compound & symmetry & case & method & remark & result \\
\hline
Ca4Mn2NbVSe12 & P-3m1 & - & ML-r2SCAN meta-GGA & - & unscreened plasma frequency 1.47 eV \\
CrMn2CoN & P-4m2 & - & ML-r2SCAN meta-GGA & - & estimated VBM–CBM gap 0.00 eV \\
CaMnCo6Hg2As6 & C2 & (111) surface plane & ML-r2SCAN meta-GGA & - & surface energy 0.82 J/m2 \\
Si3Ge(112) [diamond structure (110)] on a Cu2O(110) substrate, coincidence cell 2 & - & - & ML-r²SCAN+rVV10 with HSE06 band edges & - & valence band step from the substrate to the film 0.77 eV \\
La2Nb3Fe6Cu2As & Immm & (112) surface plane & ML-r²SCAN+rVV10 & - & vacuum work function 3.62 eV \\
Cu2HgTaTe2Se2 & C2 & As on Se's site & ML-HSE06 hybrid DFT & further charges may be stable & (−1/0) thermodynamic transition level above the valence band edge 0.14 eV \\
Ti3Nb2Mn5 & P4/mmm & (113) surface plane & ML-r2SCAN meta-GGA & - & surface energy 2.25 J/m2 \\
crystalline TaTi on amorphous Al2O3 & - & - & ML-r2SCAN meta-GGA & a learned potential made the glass & unrelaxed interfacial separation energy per unit area 3.86 J/m2 \\